Calculated results with some random noise added

Oxygen at the arsenic position adjacent to zinc at the gallium position (O_As–Zn_Ga) in gallium arsenide was studied in approximate hybrid DFT (HSE06) (remark: the host may rearrange around O_As–Zn_Ga(-2); at or just beyond a band edge in HSE06), where its (0/2-) transition level below the conduction band equals -0.21 eV. N on O's site next to Sn on In's site in bixbyite In2O3 (Ia-3) was studied in approximate hybrid DFT (HSE06) (remark: N_O–Sn_In(+5) has rearranged away from the named sites; the host may rearrange around N_O–Sn_In(+5); N_O–Sn_In(+5) may not be converged; the host may rearrange around N_O–Sn_In(+3)), where its (5+/3+) transition level below the conduction band equals 1.79 eV. Within approximate hybrid DFT (HSE06), aluminum at the scandium position adjacent to magnesium at the scandium position (Al_Sc–Mg_Sc) in cubic scandium oxide (Ia3̄, cubic) (remark: the host may rearrange around Al_Sc–Mg_Sc(+1); the host may rearrange around Al_Sc–Mg_Sc(+2)) is found to have a (2+/1+) double donor level below the conduction band of 5.41 eV. Lanthanum at the hafnium position (La_Hf) in ferroelectric orthorhombic hafnium oxide was studied in approximate hybrid DFT (HSE06), where its (0/1-) acceptor level below the conduction band equals 5.06 eV.